Formula & Functional & Remark & Work of separation [J m-2] \\
\hline
bilayer of WSe$_2$ & ML-r2SCAN+rVV10 & this method failed a lab check & 0.350 \\